| Formula | Symmetry | System | Functional | Remark | Result |
|---|---|---|---|---|---|
| amorphous AlLuO3 on monolayer WS2 | - | - | ML-r²SCAN with hybrid band edges | a learned potential made the glass; this method failed a lab check | conduction band offset (insulator relative to the semiconductor) 2.50 eV |
| MgVN₂ (3 3 1) surface | Fm3̄m, #225 | - | ML-r2SCAN | - | WF 3.42 eV |
| Ca₂InTaO₆ | C2/m, #12 | In–Ta antisite pair, charge: 0 | ML-r2SCAN | - | formation energy of a close antisite pair 0.87 eV |
| KPrS₂(101̄1) deposited on rhombohedral LaAlO₃(0001) | - | - | ML-r²SCAN+rVV10 | this method failed a lab check | ideal work of separation (W_sep) 0.85 J m⁻² |